Predictions of a model fitted to DFT (not simulated directly).

According to ML-r2SCAN, La3Sb4AsO16 (Pmm2) has a phonon free energy F$_{ph}$(298 K) of 36 meV/atom.
According to ML-r²SCAN shifted to the HSE06 gap + spin-orbit coupling, BiIn2Se4 (P4/nnc) has a direct optical absorption onset E$_{onset}$ at 10 μm⁻¹ of 2.2 eV.